Estimates for ideal, clean interfaces

Na(110) deposited on W$_{2}$C(101) (ζ-Fe2N structure) was studied in surrogate r2SCAN+rVV10 (remark: this method has passed no lab check, and failed one on pairs that react), where its ideal work of separation (W$_{sep}$) equals 1.4 J/m^2.

P4/mmm FePd(001) on P4/mmm BaNb4O6(001) was studied in surrogate r2SCAN+rVV10, where its separation work equals 2.8 J/m^2.